Neural-network predictions for possibly hypothetical materials:

When a-SiO2/(Be,Tl)O_x/a-HfO2 (Be:Tl = 75:25 in the interlayer) is calculated with ML-r2SCAN (remark: a learned potential made the glass; this method failed a lab check; the HfO2 is largely crystalline), the threshold voltage shift ΔV_th is -0.296 V.
When amorphous SiO2/HfO2 with an oxide layer of 50% Nd and 50% P is calculated with ML-r2SCAN (remark: a learned potential made the glass; this method failed a lab check; the HfO2 is largely crystalline), the threshold voltage shift ΔV_th is -0.439 V.
When a-SiO2/(Rb,Ge)O_x/a-HfO2 (Rb:Ge = 75:25 in the interlayer) is calculated with ML-r2SCAN (remark: a learned potential made the glass; this method failed a lab check; the HfO2 is largely crystalline), the threshold voltage shift ΔV_th is -1.631 V.
We ran ML-r2SCAN on amorphous SiO2/HfO2 with an oxide layer of 75% Mo and 25% Ta (remark: a learned potential made the glass; this method failed a lab check; the HfO2 is largely crystalline) and found that its threshold voltage shift ΔV_th is -0.265 V.
When a-SiO2/(La,Tm)O_x/a-HfO2 (La:Tm = 50:50 in the interlayer) is calculated with ML-r2SCAN (remark: a learned potential made the glass; this method failed a lab check; the HfO2 is largely crystalline), the threshold voltage shift ΔV_th is -0.456 V.
When an amorphous SiO2/HfO2 gate stack with 10.9×10¹⁴ cations/cm² in its 50% Sn–50% Yb oxide dipole layer is calculated with ML-r2SCAN (remark: a learned potential made the glass; this method failed a lab check; the HfO2 is largely crystalline), the threshold voltage shift ΔV_th is -0.111 V.
We ran ML-r2SCAN on a-SiO2/(Ac,U)O_x/a-HfO2 (Ac:U = 50:50 in the interlayer) (remark: a learned potential made the glass; this method failed a lab check; the HfO2 is largely crystalline) and found that its threshold voltage shift ΔV_th is -0.335 V.
When a-SiO2/(Sr,Lu)O_x/a-HfO2 (Sr:Lu = 50:50 in the interlayer) is calculated with ML-r2SCAN (remark: a learned potential made the glass; this method failed a lab check; the HfO2 is largely crystalline), the threshold voltage shift ΔV_th is -0.745 V.
We ran ML-r2SCAN on amorphous SiO2/HfO2 with an oxide layer of 75% Rb and 25% Zr (remark: a learned potential made the glass; this method failed a lab check; the HfO2 is largely crystalline) and found that its threshold voltage shift ΔV_th is -1.631 V.
When a-SiO2/(Al,Sm)O_x/a-HfO2 (Al:Sm = 50:50 in the interlayer) is calculated with ML-r2SCAN (remark: a learned potential made the glass; this method failed a lab check; the HfO2 is largely crystalline), the threshold voltage shift ΔV_th is -0.253 V.
When amorphous SiO2/HfO2 with an oxide layer of 75% Rb and 25% Ba is calculated with ML-r2SCAN (remark: a learned potential made the glass; this method failed a lab check; the HfO2 is largely crystalline), the threshold voltage shift ΔV_th is -2.050 V.
When a-SiO2/(Ca,Na)O_x/a-HfO2 (Ca:Na = 50:50 in the interlayer) is calculated with ML-r2SCAN (remark: a learned potential made the glass; this method failed a lab check; the HfO2 is largely crystalline), the threshold voltage shift ΔV_th is -1.264 V.
We ran ML-r2SCAN on a-SiO2/(Nb,V)O_x/a-HfO2 (Nb:V = 50:50 in the interlayer) (remark: a learned potential made the glass; this method failed a lab check; the HfO2 is largely crystalline) and found that its threshold voltage shift ΔV_th is -0.267 V.
We ran ML-r2SCAN on a-SiO2/(Tb,In)O_x/a-HfO2 (Tb:In = 75:25 in the interlayer) (remark: a learned potential made the glass; this method failed a lab check; the HfO2 is largely crystalline) and found that its threshold voltage shift ΔV_th is -0.342 V.
When a-SiO2/(Eu,Yb)O_x/a-HfO2 (Eu:Yb = 50:50 in the interlayer) is calculated with ML-r2SCAN (remark: a learned potential made the glass; this method failed a lab check; the HfO2 is largely crystalline), the threshold voltage shift ΔV_th is -0.343 V.
When a-SiO2/(Cs,W)O_x/a-HfO2 (Cs:W = 50:50 in the interlayer) is calculated with ML-r2SCAN (remark: a learned potential made the glass; this method failed a lab check; the HfO2 is largely crystalline), the threshold voltage shift ΔV_th is -1.230 V.
When a-SiO2/(Yb,Lu)O_x/a-HfO2 (Yb:Lu = 75:25 in the interlayer) is calculated with ML-r2SCAN (remark: a learned potential made the glass; this method failed a lab check; the HfO2 is largely crystalline), the threshold voltage shift ΔV_th is -0.262 V.
When a-SiO2/(In,Ti)O_x/a-HfO2 (In:Ti = 75:25 in the interlayer) is calculated with ML-r2SCAN (remark: a learned potential made the glass; this method failed a lab check; the HfO2 is largely crystalline), the threshold voltage shift ΔV_th is -0.111 V.
When an amorphous SiO2/HfO2 gate stack with 10.9×10¹⁴ cations/cm² in its UO_x dipole layer is calculated with ML-r2SCAN (remark: a learned potential made the glass; this method failed a lab check; the HfO2 is largely crystalline), the threshold voltage shift ΔV_th is -0.257 V.
We ran ML-r2SCAN on a-SiO2/(In,Nb)O_x/a-HfO2 (In:Nb = 50:50 in the interlayer) (remark: a learned potential made the glass; this method failed a lab check; the HfO2 is largely crystalline) and found that its threshold voltage shift ΔV_th is -0.139 V.
We ran ML-r2SCAN on a-SiO2/(Ta,V)O_x/a-HfO2 (Ta:V = 50:50 in the interlayer) (remark: a learned potential made the glass; this method failed a lab check; the HfO2 is largely crystalline) and found that its threshold voltage shift ΔV_th is -0.288 V.
When a-SiO2/(Ca,Ge)O_x/a-HfO2 (Ca:Ge = 75:25 in the interlayer) is calculated with ML-r2SCAN (remark: a learned potential made the glass; this method failed a lab check; the HfO2 is largely crystalline), the threshold voltage shift ΔV_th is -0.689 V.
When a-SiO2/(Bi,Ba)O_x/a-HfO2 (Bi:Ba = 75:25 in the interlayer) is calculated with ML-r2SCAN (remark: a learned potential made the glass; this method failed a lab check; the HfO2 is largely crystalline), the threshold voltage shift ΔV_th is -0.994 V.
When amorphous SiO2/HfO2 with an oxide layer of 75% Gd and 25% Sr is calculated with ML-r2SCAN (remark: a learned potential made the glass; this method failed a lab check; the HfO2 is largely crystalline), the threshold voltage shift ΔV_th is -0.671 V.
We ran ML-r2SCAN on a-SiO2/(Sr,Sn)O_x/a-HfO2 (Sr:Sn = 75:25 in the interlayer) (remark: a learned potential made the glass; this method failed a lab check; the HfO2 is largely crystalline) and found that its threshold voltage shift ΔV_th is -0.914 V.
We ran ML-r2SCAN on a-SiO2/(Ag,Zr)O_x/a-HfO2 (Ag:Zr = 75:25 in the interlayer) (remark: a learned potential made the glass; this method failed a lab check; the HfO2 is largely crystalline) and found that its threshold voltage shift ΔV_th is -0.843 V.
When a-SiO2/(Sr,V)O_x/a-HfO2 (Sr:V = 75:25 in the interlayer) is calculated with ML-r2SCAN (remark: a learned potential made the glass; this method failed a lab check; the HfO2 is largely crystalline), the threshold voltage shift ΔV_th is -0.917 V.
When a-SiO2/(Ho,Rb)O_x/a-HfO2 (Ho:Rb = 75:25 in the interlayer) is calculated with ML-r2SCAN (remark: a learned potential made the glass; this method failed a lab check; the HfO2 is largely crystalline), the threshold voltage shift ΔV_th is -0.762 V.
We ran ML-r2SCAN on amorphous SiO2/HfO2 with an oxide layer of 75% V and 25% Pm (remark: a learned potential made the glass; this method failed a lab check; the HfO2 is largely crystalline) and found that its threshold voltage shift ΔV_th is -0.276 V.
We ran ML-r2SCAN on a-SiO2/(Lu,Mo)O_x/a-HfO2 (Lu:Mo = 75:25 in the interlayer) (remark: a learned potential made the glass; this method failed a lab check; the HfO2 is largely crystalline) and found that its threshold voltage shift ΔV_th is -0.153 V.
We ran ML-r2SCAN on a-SiO2/(Li,Sn)O_x/a-HfO2 (Li:Sn = 75:25 in the interlayer) (remark: a learned potential made the glass; this method failed a lab check; the HfO2 is largely crystalline) and found that its threshold voltage shift ΔV_th is -0.705 V.
When amorphous SiO2/HfO2 with an oxide layer of 75% Ag and 25% Ca is calculated with ML-r2SCAN (remark: a learned potential made the glass; this method failed a lab check; the HfO2 is largely crystalline), the threshold voltage shift ΔV_th is -0.977 V.